Q: What does ML-HSE06 give for cubic Hg4Te3S [P-43m]?
A: The estimated bandgap energy is 0.0 eV.

Task: estimate the ML-r2SCAN result for a largely disordered LaRu/a-HfO2 gate stack (remark: a learned potential made the glass).
Answer: ideal work of separation with unrelaxed surfaces 3.4 J m-2

Q: What does ML-r2SCAN give for NiGa2Te4 [P-3m1]?
A: The compression modulus is 24 GPa.

Task: estimate the ML-HSE06 + spin-orbit coupling result for an InAs1−xSbx (x = 0.0625)/InxGa1−xAs (x = 0.375) heterostructure, pseudomorphic on GaAs(001) (remark: this method failed a lab check).
Answer: valence band offset (InAs0.9375Sb0.0625 relative to In0.375Ga0.625As) 0.3 eV